Surrogate-model predictions

ML-HSE06 run on HfO2 in Pca21, Ni_Hf-Sr_Hf pair finished: charge-conserving binding energy for Ni_Hf(0) + Sr_Hf(-1) → Ni_Hf–Sr_Hf(-1) = 1.19 eV
ML-HSE06 run on α-quartz SiO2, Sc_Si-Sr_Si complex (remark: shallow levels aren't counted) finished: 0/-1 thermodynamic level below the CBM = 5.64 eV
surrogate HSE06 run on monoclinic ZrO2, Sr_Zr-O_i complex finished: binding energy of the complex formed via Sr_Zr(-2) + O_i(-2) → Sr_Zr–O_i(-4) = -0.13 eV